Estimated by a model fitted to DFT

When Cu3Al (100) [Pmmn] on a HoTl (110) [Pm-3m] substrate is calculated with ML-predicted r²SCAN+rVV10, the work of separation is 2.41 J/m².
When Sr2B2O5 (101) [P21/c] on a BaSb2O6 (10-11) [P-31m] substrate is calculated with ML-predicted r²SCAN+rVV10, the work of separation is 0.93 J/m².
We ran ML-predicted r²SCAN+rVV10 on Sm2O2Se (01-11) [P-3m1] on an AlGaN2 (010) [Pmc21] [wurtzite (10-10)] substrate and found that its work of separation is 1.21 J/m².
We ran ML-predicted r²SCAN+rVV10 on SrSn (111) [Cmcm] on a MgAu (110) [Pm-3m] substrate and found that its work of separation is 1.28 J/m².
When Pd7Se4 (010) [P21212] on a SrSn (010) [Cmcm] substrate is calculated with ML-predicted r²SCAN+rVV10, the work of separation is 1.87 J/m².
We ran ML-predicted r²SCAN+rVV10 on Ni3P (101) [I-4] on a Cd (0001) [P63/mmc] substrate and found that its work of separation is 2.05 J/m².
We ran ML-predicted r²SCAN+rVV10 on Ti3SiC2 (0001) [P63/mmc] on a BP (100) [F-43m] substrate (remark: this method failed a lab check: work of separation) and found that its work of separation is 4.25 J/m².
We ran ML-predicted r²SCAN+rVV10 on I41/amd ThCl4(101) on Pm-3m BaZrO3(110) and found that its work of separation is 1.37 J/m².
When P4/mmm CuAu(101) on Cmcm ScSi(010) is calculated with ML-predicted r²SCAN+rVV10, the work of separation is 2.41 J/m².
We ran ML-predicted r²SCAN+rVV10 on P-3m1 ZrTe2(0001) on Pm-3m YZn(100) and found that its work of separation is 1.85 J/m².
We ran ML-predicted r²SCAN+rVV10 on ThP (100) [Fm-3m] on a TbAs (100) [Fm-3m] substrate and found that its work of separation is 1.81 J/m².
We ran ML-predicted r²SCAN+rVV10 on HfSi2 (001) [Cmcm] on a GaGeTe (0001) [R-3m] substrate (remark: this method failed a lab check: work of separation) and found that its work of separation is 0.4 J/m².
When HfZrO4 (001) [P21] [ferroelectric hafnia (100)] on a Sr3BiN (100) [Pm-3m] substrate is calculated with ML-predicted r²SCAN+rVV10, the work of separation is 2.02 J/m².
When P63/mmc PtSb(10-10) on P-62m SrP(10-10) is calculated with ML-predicted r²SCAN+rVV10 (remark: this method failed a lab check: work of separation), the work of separation is 1.23 J/m².
We ran ML-predicted r²SCAN+rVV10 on Cmcm ScSi(010) on F-43m AlSb(110) (remark: this method failed a lab check: work of separation) and found that its work of separation is 1.16 J/m².
When V3S (110) [I-42m] on a Ta (110) [Im-3m] substrate is calculated with ML-predicted r²SCAN+rVV10, the work of separation is 4.08 J/m².
We ran ML-predicted r²SCAN+rVV10 on ZrH2 (112) [I4/mmm] on a Nb2B3 (111) [Cmcm] substrate and found that its work of separation is 3 J/m².
When FeNi (001) [P4/mmm] on a Cs (100) [Im-3m] substrate is calculated with ML-predicted r²SCAN+rVV10, the work of separation is 0.81 J/m².
When Sn (101) [I41/amd] on a ZnSb2O6 (101) [P42/mnm] substrate is calculated with ML-predicted r²SCAN+rVV10 (remark: this method failed a lab check: work of separation), the work of separation is 1.29 J/m².
When LaPb3 (100) [Pm-3m] on a MoN (10-10) [P63mc] substrate is calculated with ML-predicted r²SCAN+rVV10, the work of separation is 1.92 J/m².
We ran ML-predicted r²SCAN+rVV10 on Ag3Sn (100) [Pmmn] on a TiSi2 (111) [Fddd] substrate and found that its work of separation is 1.38 J/m².
We ran ML-predicted r²SCAN+rVV10 on Ti2GaC (0001) [P63/mmc] on a GaP (110) [F-43m] substrate (remark: this method failed a lab check: work of separation) and found that its work of separation is 3.4 J/m².
When I4/mcm Ta2B(001) on I4/mmm In(101) is calculated with ML-predicted r²SCAN+rVV10, the work of separation is 2.62 J/m².
When Pd2B (010) [Pnnm] on a Cu2ZnSiS4 (110) [Pmn21] substrate is calculated with ML-predicted r²SCAN+rVV10 (remark: this method failed a lab check: work of separation), the work of separation is 1.03 J/m².
When Rb2S (110) [Fm-3m] on a Cu3TaSe4 (110) [P-43m] substrate is calculated with ML-predicted r²SCAN+rVV10, the work of separation is 1.15 J/m².
We ran ML-predicted r²SCAN+rVV10 on Im-3m W(100) on Pnma Cr3C2(101) and found that its work of separation is 5.54 J/m².
We ran ML-predicted r²SCAN+rVV10 on CsS (010) [Immm] on a TlAgTe (001) [Pnma] substrate and found that its work of separation is 0.62 J/m².
We ran ML-predicted r²SCAN+rVV10 on TiC (100) [Fm-3m] on a RuSb2 (101) [Pnnm] substrate (remark: this method failed a lab check: work of separation) and found that its work of separation is 1.76 J/m².
We ran ML-predicted r²SCAN+rVV10 on ZnRh2O4 (100) [Fd-3m] on a MgSe (100) [Fm-3m] substrate and found that its work of separation is 1.34 J/m².
We ran ML-predicted r²SCAN+rVV10 on RuAl (111) [Pm-3m] on a HgIn (10-14) [R-3m] substrate and found that its work of separation is 3.1 J/m².
We ran ML-predicted r²SCAN+rVV10 on Cr2AlC (10-10) [P63/mmc] on a PtSb (10-11) [P63/mmc] substrate and found that its work of separation is 1.99 J/m².
We ran ML-predicted r²SCAN+rVV10 on ScAl3 (110) [Pm-3m] on a Pb2O3 (10-1) [P21/c] substrate (remark: this method failed a lab check: work of separation) and found that its work of separation is 4.36 J/m².